Approximate values from a learned model for real and hypothetical materials (not first-principles results).

Q: What does ML-r2SCAN+rVV10 give for C₁₂H₁₃N₃O₂S [P1̄, no. 2]?
A: The formation energy is -0.1 eV/atom.

Q: What does ML-r2SCAN+rVV10 give for the GeI₂ bilayer (remark: this method failed a lab check)?
A: The work of separation W_sep is 0.20 J/m².

Q: What does ML-r2SCAN+U give for Li₄Mn₈Fe₃GaO₁₆ [P4̄m2, no. 115]?
A: The compression modulus is 114 GPa.

Task: estimate the ML-r2SCAN meta-GGA result for YCo4Ga [P2/m].
Answer: compression modulus 133 GPa

Task: estimate the ML-HSE06 hybrid DFT result for BaSi₂Te₅ [Fd3̄m, no. 227].
Answer: estimated Eg 1.6 eV

Task: estimate the ML-r2SCAN meta-GGA result for CaHf₆Al₃SbPt₂ [P2₁/m, no. 11].
Answer: compression modulus 108 GPa

Q: What does ML-r2SCAN+D3 give for melt-quenched amorphous Se₀.₆₁Sb₀.₂₂Si₀.₁₇ (remark: a learned potential made the glass)?
A: The energy of formation per atom is -0.3 eV/atom.

Q: What does ML-r2SCAN meta-GGA give for Y3IrB7 [Cmcm]?
A: The rigidity modulus is 148 GPa.

Task: estimate the ML-r2SCAN+rVV10 with HSE06 band edges result for Sb(0001) on top of BaO-terminated BaZrO₃(001).
Answer: electron Schottky barrier 3.1 eV

Q: What does ML-r2SCAN meta-GGA give for KPbBrF2 [Cmcm]?
A: The formation energy is -2.3 eV/atom.

Q: What does ML-r2SCAN meta-GGA give for CdGeAsP [I2₁2₁2₁, no. 24]?
A: The static dielectric constant κ is 15.

Task: estimate the ML-r2SCAN with HSE06's shift result for amorphous N81P19 oxide (remark: a learned potential made the glass; this method failed a lab check).
Answer: estimated optical gap E_opt from Tauc extrapolation 4.4 eV

Task: estimate the ML-r2SCAN+rVV10 result for Mg5Be2Se6S [P21/c] (temperature: 300).
Answer: κL (avg., isotopically pure, 300 K, r2SCAN-BTE) 5 W/(m·K)

Q: What does an ML model of a learned potential give for melt-quenched amorphous Te₀.₇As₀.₂₅Si₀.₀₅?
A: The specific mass is 5.4 g/cc.

Task: estimate the ML-r2SCAN meta-GGA result for the (Ni_Zn + Zn_Ni) defect complex in NiZn₇O₈ [P3m1, no. 156] (charge: 0).
Answer: close anti-site pair energy 0.0 eV

Q: What does ML-r2SCAN meta-GGA give for CuNi₃B₂ [P6₄22, no. 181] (remark: without LO-TO splitting)?
A: The top zone-centre optical mode is 648 cm^-1.

Task: estimate the ML-r2SCAN meta-GGA result for a stack with a mixed oxide of calcium (75%) and sodium (25%) between amorphous SiO₂ and amorphous HfO₂ (remark: a learned potential made the glass; this method failed a lab check; the HfO2 is largely crystalline).
Answer: Vth change -1.10 V

Q: What does ML-r2SCAN+rVV10 give for amorphous Sn12Te44Zr44 (remark: a learned potential made the glass)?
A: The gravimetric density is 6.2 g/cc.

Q: What does ML-r2SCAN+rVV10 give for amorphous Te55Si45 oxynitride with 39% N (remark: a learned potential made the glass)?
A: The ΔE_form is -1.4 eV/atom.

Q: What does ML-r2SCAN+U give for MnSi₄(PO₄)₆ [R3̄, no. 148] (remark: without LO-TO splitting)?
A: The top zone-centre optical mode is 1341 cm^-1.

Q: What does ML-r2SCAN meta-GGA give for Mg3ScBiO6 [R3m] (at 300 K)?
A: The κ_lat without phonon-isotope scattering is 10 W/(m·K).

Q: What does ML-r2SCAN+rVV10 with HSE06 band edges give for the C2/m MgV₂O₆(001)/F4̄3m GaAs(111)B interface?
A: The barrier height for holes going from the film to the substrate is -3.3 eV.

Q: What does ML-r2SCAN+rVV10 with HSE06 band edges give for the Pd(100)–Bi₂Se₃ monolayer interface (remark: this method failed a lab check)?
A: The electron Schottky barrier is -0.5 eV.

Q: What does ML-DD-RSH-CAM give for hydrogen at an interstitial site (Hᵢ) in B₈SbAs₇ [F4̄3m, no. 216] (remark: further charges may be stable)?
A: The (0/1+) level relative to the valence band maximum is 0.7 eV.

Task: estimate the ML-r2SCAN+U and HSE06 result for NaFeSnO4 [Pmc21].
Answer: static dielectric constant κ 15

Q: What does ML-r2SCAN+rVV10 give for the Cd(0001)–SnS monolayer interface?
A: The energy per unit area to separate the interface into unrelaxed slabs is 0.5 J/m².

Task: estimate the ML model of a dielectric-dependent hybrid + spin-orbit coupling result for β-Al1.25In0.5Ga0.25O3/β-Al0.5In0.25Ga1.25O3 on β-Al0.5Ga1.5O3(001) (remark: this method failed a lab check).
Answer: barrier height for electrons going from the first layer to the second layer -0.2 eV

Task: estimate the ML-r2SCAN meta-GGA result for Sr₂CuGa [P2₁/m, no. 11].
Answer: rigidity modulus 13 GPa

Task: estimate the ML-r2SCAN meta-GGA result for La3Ti on amorphous HfO2 with 4.5 O/nm² between them (remark: a learned potential made the glass; this method failed a lab check).
Answer: gate electrode EWF 3.3 eV

Task: estimate the ML-r2SCAN meta-GGA result for CaLa₂Ir₉ [R3̄m, no. 166].
Answer: compression modulus 206 GPa

Task: estimate the ML-r2SCAN meta-GGA result for VSi2 on GaN(000-1).
Answer: interfacial energy 1.9 J/m²

Q: What does ML-r2SCAN meta-GGA give for Mg2Si8Ni2Pd9 [R-3m]?
A: The Drude plasma frequency is 4.2 eV.